| Formula | Functional | Remark | Barrier height ΦBn [eV] |
|---|---|---|---|
| ZrNi₂Ga/β-Ga₂O₃ (001) metal-semiconductor junction | ML-r2SCAN with HSE06 band edges | this method failed a lab check | 0.05 |
| Hf₅Si₃/Si (110) metal-semiconductor junction, with Pt segregation | ML-r2SCAN with HSE06 band edges | this method failed a lab check | 0.55 |
| RhGa/diamond (110) metal-semiconductor junction | ML-r2SCAN with HSE06 band edges | this method failed a lab check | 4.25 |
| Rh2Sn on Si(110), with segregated Sb | ML-r2SCAN with HSE06 band edges | this method failed a lab check | 0.51 |
| NbO/Si (110) metal-semiconductor junction | ML-r2SCAN with HSE06 band edges | this method failed a lab check | 0.42 |
| Ni₂Ge/GaN (101̄0) metal-semiconductor junction | ML-r2SCAN with HSE06 band edges | this method failed a lab check | 1.14 |
| VAu₂/6H-SiC (0001̄) metal-semiconductor junction | ML-r2SCAN with HSE06 band edges | this method failed a lab check | 0.93 |
| Nb₃In/InAlP₂ (001) metal-semiconductor junction | ML-r2SCAN with HSE06 band edges | this method failed a lab check | 1.00 |